Machine-learning estimates, not calculations

Q: What does ML-HSE give for the Be$_\text{Hf}$–Ca$_\text{Hf}$ center in monoclinic hafnium(IV) oxide (remark: shallow levels aren't counted)?
A: The ε(0/-) − E$_v$ is 1.3 eV.